Estimates, from a fitted model

For each compound: ML-estimated static dielectric constant; ML-estimated band gap energy [eV]
nickel tungsten molybdenum oxide (NiW0.9Mo0.1O4): 13.9, 2.7
BiZrTaO6: 76, 3.2
TiCsPSe5: 15.9, 1.3
potassium gadolinium oxide (KGdO2): 12.6, 5.3
aluminum gallium arsenide (Al0.01Ga0.99As): 12.8, 1.4
barium chlorobromide: 8.0, 6.9
iron zirconium titanium oxide (FeZr0.7Ti0.3O3): 24.2, 1.5
manganese aluminum chromium oxide (MnAl0.92Cr0.08O2): 13.0, 3.3